compound  theory  remark  estimated optical band gap (Tauc) [eV]
amorphous Ge65Mo35 oxide  ML-r2SCAN with HSE06's shift  a learned potential made the glass; this method failed a lab check  4.29
amorphous Ga39Sc27Nb20Al14 oxide  ML-r2SCAN with HSE06's shift  a learned potential made the glass; this method failed a lab check  4.55
amorphous Al58Si24Y18 oxynitride with 27% N  ML-r2SCAN with HSE06's shift  a learned potential made the glass; this method failed a lab check  4.91
non-crystalline Lu₁₄.₃P₁₃.₂Mg₉.₁O₆₃.₄  ML-r2SCAN with HSE06's shift  a learned potential made the glass; this method failed a lab check  6.35